CaMg2As2(10-11) deposited on Mg3Sb2(10-11) was studied in ML-r2SCAN+rVV10 with HSE06 band edges, where its conduction band step from Mg3Sb2 to CaMg2As2 equals 0.7 eV.